These calculated values have been blurred a little, so none is exact

[approximate HSE06] 4H-CSi [P63mc], complex formed by substitutional vanadium on the Si site and a C-on-Si antisite: charge-state transition level (1+/0) referenced to the VBM = 0.8 eV
[approximate HSE06] monoclinic HfO2 [P21/c], Ni hopping between interstitial positions, doubly positive (remark: At the highest saddle the closed shell isn't the lowest electronic state; If the spin changes on the way, to 2 unpaired electrons, the barrier in r2SCAN could be as low as 3.27 eV; If the spin changes on the way, to 2 unpaired electrons, the barrier in HSE06 could be as low as 3.10 eV): migration barrier in the (1 0 0) plane = 4.09 eV